Surrogate-model predictions

Crystal; Theory; Remark; Work of separation [J/m²]
SrGa4(112)/ZrNi3(0001) stack; ML-r2SCAN+rVV10; -; 2.62
Y3Ge4(001)/α-W(100) stack; ML-r2SCAN+rVV10; -; 3.46
MgAg(110)/Si2N2O(100) stack; ML-r2SCAN+rVV10; this method failed a lab check: work of separation; 2.73
Ta2Ni(110)/TlI(001) stack; ML-r2SCAN+rVV10; this method failed a lab check: work of separation; 1.58
Fd-3m TiW(110) [bcc (110)] on Pm-3m YZn(110); ML-r2SCAN+rVV10; -; 3.15
B6As(10-11)/ZnSe(110) stack; ML-r2SCAN+rVV10; -; 1.46
SrS(100)/CuInTe2(110) stack; ML-r2SCAN+rVV10; -; 0.42
Fm-3m Ag(110) on R-3m TlBiTe2(0001); ML-r2SCAN+rVV10; this method failed a lab check: work of separation; 0.78
TbTe(100)/Nb3S4(10-10) stack; ML-r2SCAN+rVV10; -; 1.22
Pm-3m LaPb3(100) on I-4 ZnAl2Se4(100); ML-r2SCAN+rVV10; this method failed a lab check: work of separation; 0.64
Im-3m W(100) on Pa-3 PdAs2(100); ML-r2SCAN+rVV10; -; 3.77
I4/mmm Ca2ZnN2(001) on I4/mmm K2MgH4(001); ML-r2SCAN+rVV10; -; 0.33
Mg3Nb6O11(11-20)/InTaO4(110) stack; ML-r2SCAN+rVV10; -; 2.09
Fm-3m ErAs(100) on I4/mmm WSi2(001); ML-r2SCAN+rVV10; -; 1.73
Mg2GeO4(110)/TiCoSb(110) stack; ML-r2SCAN+rVV10; -; 2.32
P42/mnm Ti2N(111) on P63/mmc MoSe2(0001); ML-r2SCAN+rVV10; this method failed a lab check: work of separation; 1.48